Estimated by a model fitted to DFT

According to estimated r²SCAN+rVV10, the tetragonal CuMnAs(001)/TiO$_{2}$(110) [P4$_{2}$/mnm] interface (remark: this method failed a lab check: work of separation) has a work of separation W$_{sep}$ of 1.26 J m-2. At the estimated r²SCAN+rVV10 level, the rhombohedral LiPb(11$\bar{2}$0)/triclinic HfZrO$_{4}$(001) [baddeleyite (001)] interface (remark: this method failed a lab check: work of separation) shows a work of separation W$_{sep}$ of 1.15 J m-2. According to estimated r²SCAN+rVV10, the orthorhombic RuB$_{2}$(001)/face-centered cubic Pd(111) interface has a work of separation W$_{sep}$ of 4.36 J m-2. According to estimated r²SCAN+rVV10, R-3c LaCuO3(11-20) on Pnma YF3(010) (remark: this method failed a lab check: work of separation) has a work of separation W$_{sep}$ of 0.92 J m-2. According to estimated r²SCAN+rVV10, F-43m CuCl(110) on Pna21 MgSiN2(010) has a work of separation W$_{sep}$ of 1.07 J m-2. According to estimated r²SCAN+rVV10, the RuAl(110)/Na$_{2}$O(110) interface (remark: this method failed a lab check: a work of adhesion's change between two substrates) has a work of separation W$_{sep}$ of 1.33 J m-2. According to estimated r²SCAN+rVV10, the cubic RuS$_{2}$(100)/cubic NaCl(100) interface has a work of separation W$_{sep}$ of 0.57 J m-2. According to estimated r²SCAN+rVV10, Ta(110) on CaWO4(001) (scheelite structure) (remark: this method failed a lab check: a work of adhesion's change between two substrates) has a work of separation W$_{sep}$ of 1.68 J m-2. According to estimated r²SCAN+rVV10, I4/mmm Gd2BiO2(001) on P63mc BeO(10-10) (remark: this method failed a lab check: work of separation) has a work of separation W$_{sep}$ of 1.56 J m-2. According to estimated r²SCAN+rVV10, the orthorhombic PtGe$_{2}$(110)/α-Ga(111) interface has a work of separation W$_{sep}$ of 1.5 J m-2. At the estimated r²SCAN+rVV10 level, the hexagonal MnAs(10$\bar{1}$0)/cubic V$_{3}$Sn(100) interface shows a work of separation W$_{sep}$ of 2.77 J m-2. At the estimated r²SCAN+rVV10 level, the B2 SmRh(111)/body-centered cubic Ta(110) interface shows a work of separation W$_{sep}$ of 3.91 J m-2. According to estimated r²SCAN+rVV10, the cubic Mg$_{2}$Ge(111)/trigonal La$_{2}$O$_{2}$Se(0001) interface has a work of separation W$_{sep}$ of 0.88 J m-2. According to estimated r²SCAN+rVV10, the B1 HoS(100)/tetragonal ZnGeP$_{2}$(110) interface (remark: this method failed a lab check: work of separation) has a work of separation W$_{sep}$ of 1.26 J m-2. According to estimated r²SCAN+rVV10, the hexagonal Hf$_{5}$Ge$_{3}$(0001)/rhombohedral RbHoS$_{2}$(0001) interface (remark: this method failed a lab check: work of separation) has a work of separation W$_{sep}$ of 0.82 J m-2. According to estimated r²SCAN+rVV10, the cubic HoTe(100)/tetragonal Ga$_{2}$AsP(100) [zincblende (110)] interface (remark: this method failed a lab check: work of separation) has a work of separation W$_{sep}$ of 0.92 J m-2.